Estimated by a model fitted to DFT

ML-HSE06 run on bixbyite diindium trioxide (Ia-3, #206), F_O-Ni_i pair finished: binding energy Eb for (F_O–Ni_i)[2+] from F_O[+] + Ni_i[+] (energy released on pairing) = -0.4 eV